Machine-learning estimates, not calculations

Task: estimate the ML-r2SCAN+rVV10 result for β-Co(111)/SiO2(101) (P41212) (remark: this method failed a lab check: work of separation).
Answer: work of separation 2.2 J/m²

Q: What does ML-r2SCAN+rVV10 give for hexagonal Be(10-10)/D0a Cu3Al(100)?
A: The work of separation is 3.3 J/m².

Task: estimate the ML-r2SCAN+rVV10 result for P4mm PbTiO3(210) on F-43m ZnTe(100).
Answer: work of separation 0.9 J/m²

Q: What does ML-r2SCAN+rVV10 give for P4/mmm NbRu(101) on Fd-3m LaPt2(111)?
A: The work of separation is 3.2 J/m².